Estimated by a model fitted to DFT

| Compound | Symmetry | System | Method | Remark | Result |
|---|---|---|---|---|---|
| β-Ga2O3 | - | molybdenum at a gallium site paired with a Ga_i interstitial | ML-HSE06 | shallow levels aren't counted | ε(+2/+1) referenced to the valence band edge 3.64 eV |
| SiC | F-43m | Co on Si moving with a neighbouring V_Si [+3], 3C | ML-predicted r2SCAN | - | migration barrier 5.98 eV |
| ZrSiO4 | I41/amd | extra Cl atom between lattice sites and a vacancy on the O sublattice on neighbouring sites | estimated HSE06 | - | neutral binding energy 1.59 eV |
| In0.5Ga0.5As, with In and Ga in alternate (001) planes (the real alloy is mostly random) | - | Ba on the Ga sublattice adjacent to C at a site normally held by In | ML-predicted HSE06 | - | binding energy (Fermi level at the valence band's top) 0.91 eV |
| anatase (TiO2) | - | single Fe interstitial adjacent to a single C interstitial | ML-predicted HSE06 | shallow levels aren't counted | thermodynamic charge transition level (+7/+6) from the valence band 1.03 eV |
| α-Al2O3 | R-3c | complex of Be replacing an Al atom and Ca replacing an Al atom | surrogate HSE06 | - | binding energy (positive if they attract) (Be_Al(0) + Ca_Al(0) → Be_Al–Ca_Al(0)) 1.14 eV |
| ZrO2 | - | Hf_i with charge +4, tetragonal | ML-estimated r2SCAN | - | kinetic barrier to long-range diffusion 2.68 eV |
| zinc-blende ZnSe | - | Ti interstitial in charge state 0 | estimated HSE06 | - | migration barrier 1.16 eV |
| α-quartz SiO2 | - | Al on Si's site next to interstitial O | ML-estimated HSE06 | - | pair binding energy (Al_Si(0) + O_i(+1) → Al_Si–O_i(+1)) 1.71 eV |
| WSe2 | P63/mmc | vanadium migration by the interstitial mechanism, bulk 2H, charge +1 | estimated HSE06 | - | migration barrier 1.28 eV |
| WS2 | P63/mmc | Ta interstitial carrying total charge +5, bulk 2H | estimated r2SCAN | - | hopping barrier for long-range diffusion 1.57 eV |
| La2O3 | P-3m1 | S_O–V_O pair, q = -2, hexagonal | surrogate HSE06 | - | migration barrier 2.98 eV |
| rock-salt MgO | - | complex of As replacing an O atom and Li replacing a Mg atom | ML-HSE06 | - | neutral binding energy 2.92 eV |
| m-HfO2 | - | nearest-neighbour configuration of Sn occupying one Hf site and the P_O substitutional defect | estimated HSE06 | - | binding energy evaluated at the host's own trapped hole's level 0.03 eV |
| diamond (C) | - | extra N atom between lattice sites paired with Sn at a site normally held by C at nearest-neighbour distance | ML-estimated HSE06 | - | binding energy (positive if they attract) (Sn_C(0) + N_i(-1) → Sn_C–N_i(-1)) 0.69 eV |
| Hf0.5Zr0.5O2 in hafnia's polar orthorhombic form, with Hf and Zr in alternate (001) planes | - | Li occupying one Zr site directly beside Mg substituting for Hf | surrogate HSE06 | - | binding energy (positive if they attract) (Li_Zr(0) + Mg_Hf(+1) → Li_Zr–Mg_Hf(+1)) 1.45 eV |